Machine-learning estimates, not calculations

When the first-neighbour pair formed by O at a site normally held by Si and the Na_i defect in α-quartz SiO2 is calculated with ML-predicted HSE06, the binding energy for O_Si(-1) + Na_i(+1) → O_Si–Na_i(0) is 2.72 eV.
When a complex of one Si atom in place of a host Ga atom and Hf substituting for Ga at nearest-neighbour separation in beta-Ga2O3 is calculated with ML-HSE06, the neutral binding energy is -0.28 eV.
We ran estimated HSE06 on a Ca_Ga substitution next to a Cu atom at an interstitial site in hexagonal GaN and found that its binding energy evaluated at the conduction band's bottom is 0.8 eV.
We ran surrogate HSE06 on Ag on Si's site next to interstitial O in silicon and found that its binding energy (positive if they attract) (Ag_Si(+1) + O_i(0) → Ag_Si–O_i(+1)) is 0.64 eV.
We ran surrogate HSE06 on a complex of Ti substituting for Si and the Cl-on-C substitution at nearest-neighbour separation in 3C-SiC and found that its association energy for Cl_C(+2) + Ti_Si(0) → Cl_C–Ti_Si(+2) is 0.85 eV.
When the Hf_Al-Sc_Al pair in α-Al2O3 (R-3c) is calculated with estimated HSE06, the association energy for Hf_Al(0) + Sc_Al(0) → Hf_Al–Sc_Al(0) is 0.59 eV.
We ran estimated HSE06 on Re on Zr's site next to interstitial vanadium (V, which isn't a vacancy) in monoclinic ZrO2 (P21/c) and found that its binding energy (positive if they attract) (Re_Zr(+3) + vanadium_i(+3) → Re_Zr–vanadium_i(+6)) is -1.27 eV.
When the nearest-neighbour configuration of Te on the O sublattice and P occupying one O site in crystalline InGaZnO4, with Ga and Zn ordered in rows is calculated with ML-predicted HSE06, the complex binding energy, P_O(-1) + Te_O(0) → P_O–Te_O(-1) is 0.39 eV.
We ran surrogate HSE06 on substitutional nitrogen on the oxygen sublattice next to a vacancy on the oxygen site in monoclinic HfO2 (P21/c) and found that its binding energy associated with N_O(-1) + v_O(+2) → N_O–v_O(+1) is 0.85 eV.
We ran estimated HSE06 on O on N's site next to Zr on Al's site in wurtzite AlN and found that its pair binding energy at total charge 0 is 1.37 eV.
When interstitial nickel beside a Fe_Ga substitution in ZB GaAs is calculated with estimated HSE06, the stabilization energy of the pair in Fe_Ga(0) + Ni_i(0) → Fe_Ga–Ni_i(0) is 0.41 eV.
We ran ML-estimated HSE06 on S on O's site next to interstitial Ni in bixbyite In2O3 and found that its charge-conserving binding energy for S_O(0) + Ni_i(+1) → S_O–Ni_i(+1) is 0.2 eV.
When the first-neighbour pair formed by a vacancy left by a missing Hf atom and one W atom in place of a host Hf atom in Hf0.5Zr0.5O2 in hafnia's polar orthorhombic form, with Hf and Zr in alternate (001) planes is calculated with ML-predicted HSE06, the pair binding energy (W_Hf(-3) + v_Hf(-4) → W_Hf–v_Hf(-7)) is -1.25 eV.
When C on the Zn sublattice paired with the Fe-on-Zn substitution at nearest-neighbour distance in zinc-blende ZnSe is calculated with ML-HSE06, the binding energy (positive if they attract) (Fermi level at mid-gap) is 0.24 eV.
When Fe occupying one In site paired with the Sr-on-In substitution at nearest-neighbour distance in zinc-blende InP (F-43m) is calculated with ML-HSE06, the binding energy (positive if they attract) (Fermi level at the valence band's top) is 0.34 eV.